# A fitted model's guesses

Calculations on MnCu5Ge2 in P4/mmm with ML-r2SCAN meta-GGA yield an elastic tensor component C33 of 159 GPa.
Calculations on Ag₂CuNiCl₆ in P2₁/c with ML-r²SCAN+U shifted to the HSE06 gap yield an Abbe's number of 9.